Surrogate-model predictions

Crystal, Space group, System, Functional, Result
ZrO2, -, "Ca on Zr moving with a neighbouring V_Zr with charge -6, monoclinic", surrogate r2SCAN, migration barrier 2.51 eV
GaAs, -, "interstitial Hf atom in charge state +1, zinc-blende", estimated r2SCAN, migration barrier 2.01 eV
AlAs, F-43m, "Ca migration by the vacancy mechanism, zinc-blende, on Al's site, paired with a vacancy of Al, charge -4", ML-r2SCAN, diffusion barrier 2.13 eV
BeO, -, "F_O + V_O complex in the +3 charge state, wurtzite", ML-predicted r2SCAN, long-range migration barrier 1.87 eV